Approximate values from a learned model for known or invented materials (not first-principles results).

Task: estimate the ML-r2SCAN+U result for LaMn2GeSe2ClO9 in P-4.
Answer: vib. free energy (600 K) -74 meV per atom